Machine-learning estimates for possibly hypothetical materials.

With ML-HSE06, we obtain for Lu(SiO3)F (P2/c) an electronic permittivity of 2.84.
Calculations on TaMnGeC (P-3m1) with ML-r2SCAN yield a bulk modulus of 181 GPa.
Calculations on a V_Al^× center in AlAsO4 (P3_121) (Al-rich chemical potentials) with ML-r2SCAN yield a formation energy of 13.63 eV.
With ML-r2SCAN, we obtain for amorphous Ti62Co20Ta12W6 (at.%) (remark: a learned potential made the glass) a formation energy of 0.01 eV/atom.
With ML-r2SCAN with HSE06 band edges, we obtain for Cr on Al's site in Al3O3N (R-3m) (remark: further charges may be stable) a transition level above valence band (0/-1) of 5.26 eV.
Calculations on Al0.125Ga0.875As/AlAs0.75Sb0.25 on AlAs0.4375Sb0.5625(001) with ML-HSE06 + spin-orbit coupling (remark: this method failed a lab check) yield a hole barrier from the first layer into the second of 0.30 eV.
Calculations on CsBa2US5 (cesium barium uranium sulfide) (Immm) with ML-r2SCAN+rVV10 yield a hole mass of 4.8 m_e.
With ML-r2SCAN, we obtain for the La16B15CrO48 (11-1) surface (P-1) a surface energy of 0.95 J/m².
Calculations on β-Al1.25Ga0.75O3/β-Al0.75In0.25GaO3 on β-AlGaO3(−201) with an ML model of a dielectric-dependent hybrid + spin-orbit coupling (remark: this method failed a lab check) yield an electron barrier from the first layer into the second of -0.60 eV.
With ML-HSE06, we obtain for the C2O8Cl2CuN4 (100) surface (C2/c) (from the bulk band edges) an ionization energy of 8.06 eV.
With ML-r2SCAN with HSE06's shift, we obtain for amorphous W67Si24Ti9 oxide (remark: a learned potential made the glass; this method failed a lab check) a predicted Tauc gap of 4.12 eV.
With ML-r2SCAN with hybrid band edges, we obtain for the amorphous Ge0.5Ta0.5O1.93N0.21/Ga2AsP interface (remark: a learned potential made the glass; this method failed a lab check) an electron barrier of 0.85 eV.
With ML-r2SCAN+rVV10, we obtain for intermetallic Nb4FeZn (P4/mcc) a shear modulus of 66 GPa.
Calculations on Ag3OF (R3) with ML-r2SCAN yield a hole mass of 1.89 m_e.
Calculations on RbFr2Gd(AsO4)2 (P-3m1) with ML-r2SCAN yield a hole mass of 7.2 m_e.
With ML-r2SCAN, we obtain for Al7Si4B6 (Pmn2_1) a plasma energy in r2SCAN of 4.19 eV.
With ML-HSE06, we obtain for SnYbH2Cl2 (P4mm) a predicted band gap of 1.67 eV.
With ML-r2SCAN+rVV10, we obtain for C11H9BrO4 (P2_1) a hole mass of 8.0 m_e.
With ML-r2SCAN, we obtain for amorphous Co76Nb3B21 (at.%) (remark: a learned potential made the glass; the modulus is about 15% above a fully relaxed glass's) a Young's modulus of 182 GPa.
With ML-r2SCAN+rVV10 with HSE06 band edges, we obtain for the Ru(0001)–rutile-structured SnO2(101) interface an electron barrier of 0.18 eV.
With ML-r2SCAN, we obtain for Ca2La4Al12Ir3Pt3 (Pmmm) a bulk modulus of 95 GPa.
Calculations on the monolayer MoS2/WSi2(110) interface with ML-r2SCAN+rVV10 with HSE06 band edges (remark: this method failed a lab check) yield an electron barrier of 0.50 eV.
Calculations on CaBr2 (calcium bromide) (Fm-3m) with ML-PBE0 yield a static dielectric constant of 7.8.
Calculations on intermetallic Rb4AuAl (P4/nmm) with ML-r2SCAN+rVV10 yield a formation energy of -0.13 eV per atom.
Calculations on AlBO3 (R-3c) with ML-r2SCAN yield a static dielectric constant of 8.1.
With ML-r2SCAN, we obtain for C6H8N10 (P2_1/c) a hole mass of 7.4 m_e.
With ML-r2SCAN+rVV10, we obtain for CsH4Cs2SO2F5 (P2_1/m) a hole mass of 16.5 m_e.
Calculations on Sr16Zn7CoO28 (strontium zinc cobalt oxide) (P1) with ML-r2SCAN+U yield a formation energy of -2.40 eV per atom.
Calculations on Mn2Cd2Ge3PbO12 (P-1) with ML-r2SCAN+U yield an electron effective mass of 0.38 electron masses.
Calculations on cubic NaCl(100) grown on cubic Gd2O3(110), coincidence cell 2 with ML-r2SCAN+rVV10 (remark: this method failed a lab check) yield a work of separation of 0.60 J/m².
With ML-r2SCAN+rVV10, we obtain for amorphous Si68B32 oxynitride with 64% N (remark: a learned potential made the glass) a formation energy of -1.57 eV/atom.
With ML-r2SCAN, we obtain for the intermetallic SrCeLi2 (110) surface (Fm-3m) a work function of 2.71 eV.